Surrogate-model predictions

Formula & Method & W$_{sep}$ [J m-2] \\
\hline
orthorhombic Ag$_3$Sn(001) on a monoclinic Ni$_5$Ge$_3$(100) substrate & ML-r²SCAN+rVV10 & 2.34 \\